Learned estimates of DFT results for real and hypothetical materials (not calculations).

At the ML-r2SCAN+rVV10 level, a-TiAlHfOx (Ti:Al:Hf = 52:38:10) (remark: a learned potential made the glass) shows a density of 4.37 g cm⁻³.
According to ML-DFT (r2SCAN), Mo–Ba–B metallic glass (67 at.% Mo, 5 at.% Ba and 28 at.% B) (remark: a learned potential made the glass) has a density of 8.49 g cm⁻³.
According to ML-DFT (r2SCAN), amorphous P55Ga19Nb19Cr7 (remark: a learned potential made the glass) has a density of 5.06 g cm⁻³.
According to ML-r2SCAN+rVV10, a-TiZrScOx (Ti:Zr:Sc = 49:34:17) (remark: a learned potential made the glass) has a density of 4.52 g cm⁻³.
At the ML-r2SCAN+rVV10 level, a-LaTiYOx (La:Ti:Y = 57:32:11) (remark: a learned potential made the glass) shows a density of 5.54 g cm⁻³.
At the ML-r2SCAN+rVV10 level, a-Ti–Ge–Se (30 at.% Ti, 48 at.% Ge and 22 at.% Se) (remark: a learned potential made the glass) shows a density of 5.18 g cm⁻³.
According to ML-r2SCAN+rVV10, amorphous TiO2-doped SiO2 (4 mol% TiO2) (remark: a learned potential made the glass) has a density of 2.24 g cm⁻³.
At the ML-r2SCAN+rVV10 level, a-SiMgYBOx (Si:Mg:Y:B = 64:27:5:4) (remark: a learned potential made the glass) shows a density of 2.66 g cm⁻³.
According to ML-DFT (r2SCAN), Co–Nb–Ge–Si metallic glass (59 at.% Co, 22 at.% Nb, 13 at.% Ge and 6 at.% Si) (remark: a learned potential made the glass) has a density of 8.55 g cm⁻³.
According to ML-r2SCAN+rVV10, amorphous hafnium silicon zirconium oxide (Si/(Hf+Si+Zr) = 0.33, Zr/(Hf+Si+Zr) = 0.05) (remark: a learned potential made the glass) has a density of 6.79 g cm⁻³.
At the ML-r2SCAN+rVV10 level, a-TaSiTiOx (Ta:Si:Ti = 70:24:6) (remark: a learned potential made the glass) shows a density of 6.07 g cm⁻³.
According to ML-r2SCAN+rVV10, amorphous Se67Zn23Hf10 oxide (remark: a learned potential made the glass) has a density of 4.77 g cm⁻³.